Estimated by a model fitted to DFT

1. diamond-cubic Ge [Fd-3m], nearest-neighbour pair of an empty Ge lattice site and an extra N atom between lattice sites: ML-HSE06 (remark: shallow levels aren't counted) +1/0 ionization level above the VBM 0.04 eV
2. rhombohedral LaAlO3, nearest-neighbour pair of Ag on the La sublattice and the Zn_La substitutional defect: ML-predicted HSE06 (remark: shallow levels aren't counted) ε(-2/-3) referenced to the valence band edge 1.36 eV
3. silicon, Au-on-Si substitution as a nearest neighbour of the N_i defect: estimated HSE06 (remark: shallow levels aren't counted) energy of the 0/-1 transition above the valence band top 0.73 eV
4. wurtzite BeO [P63mc], Ba on Be's site next to Li on Be's site: estimated HSE06 (remark: shallow levels aren't counted) (-1/-3) level measured from the valence band maximum 9.16 eV
5. monoclinic ZrO2, interstitial Be adjacent to Re on the Zr sublattice: surrogate HSE06 (remark: shallow levels aren't counted) +2/0 ionization level above the VBM 4.02 eV
6. quartz-type GeO2, zirconium substituting for germanium next to a H_i interstitial: ML-HSE06 (remark: shallow levels aren't counted) transition level above valence band (+1/-1) 4.55 eV
7. β-Si3N4, nearest-neighbor pair of substitutional Re on the Si sublattice and a P_N substitution: ML-predicted HSE06 (remark: shallow levels aren't counted) transition level above valence band (0/-1) 3.95 eV
8. beta-Ga2O3, Ga at an interstitial site immediately neighbouring one F atom in an interstitial position: estimated HSE06 (remark: shallow levels aren't counted) +2/0 charge-state transition energy above the VBM 4 eV
9. rutile TiO2 [P42/mnm], Ge on Ti's site next to interstitial Fe: ML-HSE06 (remark: shallow levels aren't counted) +1/0 thermodynamic level (from VBM) 3.14 eV
10. diamond, one N atom in place of a host C atom as a nearest neighbour of Pt substituting for C: ML-HSE06 (remark: shallow levels aren't counted) +1/0 level, VBM-referenced 1.82 eV
11. molybdenite (MoS2) [P63/mmc], Sr_Mo substitution beside silicon replacing a molybdenum atom: ML-HSE06 (remark: shallow levels aren't counted) transition level above valence band (-2/-3) 1.42 eV
12. 3C-SiC, Br on C's site next to interstitial N: ML-HSE06 (remark: shallow levels aren't counted) thermodynamic charge transition level (+1/0) from the valence band 1.96 eV
13. bixbyite In2O3, Te on O's site next to a vacancy of In: ML-predicted HSE06 (remark: shallow levels aren't counted) thermodynamic charge transition level (0/-1) from the valence band 2.39 eV
14. monoclinic HfO2 [P21/c], Al_Hf-P_Hf pair: surrogate HSE06 (remark: shallow levels aren't counted) (0/-2) level measured from the valence band maximum 4.3 eV
15. HfZrO4 [Pc], single O interstitial next to the La-on-Zr substitution, an ordered alloy: surrogate HSE06 (remark: shallow levels aren't counted) (+1/-1) level measured from the valence band maximum 1.19 eV
16. cuprite Cu2O, nearest-neighbor pair of Zr replacing a Cu atom and a Ba_Cu substitution: ML-predicted HSE06 (remark: shallow levels aren't counted) energy of the +1/0 transition above the valence band top 1.49 eV
17. θ-Al2O3, complex of substitutional As on the Al sublattice and an extra, interstitial H atom: surrogate HSE06 (remark: shallow levels aren't counted) transition level for +3/+1 relative to the VBM 2.18 eV
18. quartz (SiO2) [P3221], complex of substitutional Cd on the Si sublattice and Zr in place of one Si atom: ML-estimated HSE06 (remark: shallow levels aren't counted) transition level above valence band (0/-1) 2.27 eV
19. h-BN [P63/mmc], nearest-neighbour pair of the Cu interstitial and an empty B lattice site: ML-predicted HSE06 (remark: shallow levels aren't counted) ε(0/-1) above the valence band maximum 2.07 eV
20. fluorite CaF2, Ga on Ca's site next to interstitial O: ML-estimated HSE06 (remark: shallow levels aren't counted) ε(-1/-3) above the valence band maximum 8.25 eV
21. ceria (CeO2) [Fm-3m], Mn on the Ce sublattice in the first coordination shell of the Nb-on-Ce substitution: ML-HSE06 (remark: shallow levels aren't counted) transition level above valence band (+1/0) 1.68 eV
22. bulk 2H-WS2, complex of a single Sc atom replacing W and the Re_W substitutional defect at nearest-neighbour separation: surrogate HSE06 (remark: shallow levels aren't counted) 0/-1 level relative to the VBM 0.15 eV
23. hexagonal La2O3, Be_La-O_i pair: ML-estimated HSE06 (remark: shallow levels aren't counted) ε(0/-1) referenced to the valence band edge 1.38 eV
24. zinc-blende BAs, N_As-Zr_B complex: ML-HSE06 (remark: shallow levels aren't counted) location of ε(+1/0) above the valence band edge 0.99 eV
25. MgO [Fm-3m], Cl at an O site paired with Y substituting for Mg: ML-HSE06 (remark: shallow levels aren't counted) +2/+1 ionization level above the VBM 5.8 eV
26. sphalerite ZnSe, complex of substitutional Si on the Zn site and interstitial Na at nearest-neighbour separation: estimated HSE06 (remark: shallow levels aren't counted) transition level above valence band (+3/+1) 1.5 eV
27. 2H-WSe2 [P63/mmc], Cl at a Se site beside Ca in place of one W atom: ML-HSE06 (remark: shallow levels aren't counted) 0/-1 ionization level above the VBM 0.37 eV
28. wurtzite ZnO, H_i defect directly beside the Re-on-Zn substitution: ML-estimated HSE06 (remark: shallow levels aren't counted) ε(+2/+1) referenced to the valence band edge 2.42 eV
29. cubic indium monophosphide [F-43m], vanadium in an interstitial position paired with substitutional Hf on the In site: surrogate DFT-HSE06 (remark: shallow levels aren't counted) transition level above valence band (+1/0) 1.29 eV
30. zinc-blende ZnS, P on S's site next to P on Zn's site: ML-estimated HSE06 (remark: shallow levels aren't counted) thermodynamic charge transition level (0/-2) from the valence band 2.94 eV
31. SiGe, ordered as zinc blende (the real alloy is random), Li at a Ge site beside Ga substituting for Si: estimated HSE06 (remark: shallow levels aren't counted) ε(-1/-2) − E_V 0.61 eV
32. bixbyite Sc2O3, substitutional Ga on the Sc sublattice next to substitutional Ga on the Sc sublattice: estimated HSE06 (remark: shallow levels aren't counted) E(+1/0) − E_VBM 0.56 eV